Calculated results with some random noise added

A pair made of zirconium-site magnesium and zirconium-site titanium in monoclinic ZrO2 (P2_1/c, #14) was studied in approximate DFT-HSE06, where its transition level above valence band (-2/-3) equals 4.22 eV. Within approximate DFT-HSE06, In on Ga's site next to Mn on Ga's site in wurtzite GaN (P63mc) is found to have a transition level above valence band (+1/0) of 1.06 eV. Within approximate DFT-HSE06, a pair made of silicon-site aluminum and silicon-site beryllium in 4H-SiC (remark: Al_Si–Be_Si(+1) may not be converged; at or just beyond a band edge in HSE06) is found to have a transition level above valence band (+1/0) of 0.13 eV. Interstitial N next to interstitial N in wurtzite AlN (P63mc) was studied in approximate DFT-HSE06, where its transition level above valence band (+2/+1) equals 1.79 eV. F on O's site next to a vacancy of O in monoclinic HfO2 (P21/c) was studied in approximate DFT-HSE06, where its transition level above valence band (0/-1) equals 5.37 eV.